compound  method  remark  result
P21/c La2SiO5(010) on Cmc21 Mg2PN3(100)  ML-r²SCAN+rVV10 with HSE06 band edges  -  valence-band edge of La2SiO5 above that of Mg2PN3 -2.31 eV
TeO2(101) (P4_12_12) on a Tm2O2S(0001) (P-3m1) substrate  ML-r²SCAN+rVV10 with HSE06 band edges  4f levels left out  valence-band edge of TeO2 above that of Tm2O2S -1.06 eV
RbLaO2(10-14) (R-3m) on a TiO2(110) (P4_2/mnm) substrate  ML-r²SCAN+rVV10 with HSE06 band edges  -  valence-band edge of RbLaO2 above that of TiO2 1.17 eV
InGa3N4(010) (Cm) [wurtzite (11-20)] on a Ba2MgWO6(100) (Fm-3m) substrate  ML-r²SCAN+rVV10 with HSE06 band edges  -  valence-band edge of InGa3N4 above that of Ba2MgWO6 1.75 eV
Mg2Si(110) (Fm-3m) on a LaOS(201) (Cmce) substrate  ML-r²SCAN+rVV10 with HSE06 band edges  -  valence-band edge of Mg2Si above that of LaOS 1.23 eV
K2MgH4(001) (I4/mmm) on a MgTe2(110) (Pa-3) substrate  ML-r²SCAN+rVV10 with HSE06 band edges  -  valence-band edge of K2MgH4 above that of MgTe2 -0.18 eV
CdS(110) (F-43m) on a Cu2HgSiTe4(110) (I-42m) substrate  ML-r²SCAN+rVV10 with HSE06 band edges  -  valence-band edge of CdS above that of Cu2HgSiTe4 -1.31 eV
SnSe(010) (Cmcm) on a NaErS2(10-14) (R-3m) substrate  ML-r²SCAN+rVV10 with HSE06 band edges  4f levels left out  valence-band edge of SnSe above that of NaErS2 1.58 eV
Li2S(110) (Fm-3m) on a ZnRh2O4(110) (Fd-3m) substrate  ML-r²SCAN+rVV10 with HSE06 band edges  -  valence-band edge of Li2S above that of ZnRh2O4 -0.36 eV
GaSb(110) (F-43m) on a CdTe(110) (F-43m) substrate  ML-r²SCAN+rVV10 with HSE06 band edges  -  valence-band edge of GaSb above that of CdTe 0.93 eV
KMgH3(110) (Pm-3m) on a HgCdO2(11-1) (C2/m) substrate  ML-r²SCAN+rVV10 with HSE06 band edges  -  valence-band edge of KMgH3 above that of HgCdO2 0.17 eV
LaYO3(110) (Pnma) on a Ca3SnO(110) (Pm-3m) substrate  ML-r²SCAN+rVV10 with HSE06 band edges  -  valence-band edge of LaYO3 above that of Ca3SnO -4.62 eV
Pnma LaInO3(100) on P63/mmc LiNbO2(0001)  ML-r²SCAN+rVV10 with HSE06 band edges  -  valence-band edge of LaInO3 above that of LiNbO2 -3.60 eV
ZnGeAs2(110) (I-42d) on a HfO2(110) (Fm-3m) substrate  ML-r²SCAN+rVV10 with HSE06 band edges  -  valence-band edge of ZnGeAs2 above that of HfO2 3.42 eV
R-3m CuInO2(11-20) on P21 HfZrO4(001) [ferroelectric hafnia (100)]  ML-r²SCAN+rVV10 with HSE06 band edges  -  valence-band edge of CuInO2 above that of HfZrO4 2.38 eV
P42/mnm ZnSb2O6(101) on I-42m Cu2ZnGeS4(110)  ML-r²SCAN+rVV10 with HSE06 band edges  -  valence-band edge of ZnSb2O6 above that of Cu2ZnGeS4 -2.28 eV
P-31m Li2ZrF6(10-10) on Fd-3m Si(111), fit 2  ML-r²SCAN+rVV10 with HSE06 band edges  -  valence-band edge of Li2ZrF6 above that of Si -6.31 eV
Ba4Ta2O9(0001) (P6_3/m) on a CuInS2(110) (I-42d) substrate  ML-r²SCAN+rVV10 with HSE06 band edges  -  valence-band edge of Ba4Ta2O9 above that of CuInS2 -1.53 eV
ZnSnSb2(110) (I-42d) on an As2Se3(010) (P2_1/c) substrate  ML-r²SCAN+rVV10 with HSE06 band edges  -  valence-band edge of ZnSnSb2 above that of As2Se3 1.18 eV
Al6Ge5(10-11) (R-3c) on a CdBr2(0001) (P6_3mc) [4H polytype] substrate  ML-r²SCAN+rVV10 with HSE06 band edges  -  valence-band edge of Al6Ge5 above that of CdBr2 3.39 eV
P-3c1 Mg4Ta2O9(0001) on Pnma SrH2(001)  ML-r²SCAN+rVV10 with HSE06 band edges  -  valence-band edge of Mg4Ta2O9 above that of SrH2 -1.93 eV
ZrSe3(001) (P2_1/m) on a NbO2(100) (I4_1/a) substrate  ML-r²SCAN+rVV10 with HSE06 band edges  -  valence-band edge of ZrSe3 above that of NbO2 0.11 eV
CdS(110) (F-43m) on a CsCl(100) (Pm-3m) substrate  ML-r²SCAN+rVV10 with HSE06 band edges  -  valence-band edge of CdS above that of CsCl 1.65 eV
CoF2(100) (P4_2/mnm) on a ZnSe(110) (F-43m) substrate, fit 2  ML-r²SCAN+rVV10 with HSE06 band edges  -  valence-band edge of CoF2 above that of ZnSe -1.71 eV
BeO(11-20) (P6_3mc) on a ZrO2(100) (P4_2/nmc) substrate  ML-r²SCAN+rVV10 with HSE06 band edges  -  valence-band edge of BeO above that of ZrO2 -0.17 eV
ZnGeN2(100) (Pna2_1) on a BaTiO3(100) (P4mm) substrate  ML-r²SCAN+rVV10 with HSE06 band edges  -  valence-band edge of ZnGeN2 above that of BaTiO3 1.00 eV
ScAlN2(010) (Pmc2_1) [wurtzite (10-10)] on a Ba2ZnAs2(110) (Ibam) substrate, fit 2  ML-r²SCAN+rVV10 with HSE06 band edges  -  valence-band edge of ScAlN2 above that of Ba2ZnAs2 -1.64 eV
BaCu2O2(100) (I4_1/amd) on an Al2O3(0001) (R-3c) substrate  ML-r²SCAN+rVV10 with HSE06 band edges  -  valence-band edge of BaCu2O2 above that of Al2O3 2.48 eV
RbDyO2(10-14) (R-3m) on a Cu2O(110) (Pn-3m) substrate  ML-r²SCAN+rVV10 with HSE06 band edges  4f levels left out  valence-band edge of RbDyO2 above that of Cu2O -1.62 eV
Ba3In2O6(001) (I4/mmm) on a GaAs(100) (F-43m) substrate, fit 2  ML-r²SCAN+rVV10 with HSE06 band edges  -  valence-band edge of Ba3In2O6 above that of GaAs -2.17 eV
BaSnO3(110) (Pm-3m) on a CaO(100) (Fm-3m) substrate, fit 2  ML-r²SCAN+rVV10 with HSE06 band edges  -  valence-band edge of BaSnO3 above that of CaO -1.68 eV
KO(110) (Cmce) on a ZrGeTe4(010) (Cmc2_1) substrate  ML-r²SCAN+rVV10 with HSE06 band edges  -  valence-band edge of KO above that of ZrGeTe4 -0.85 eV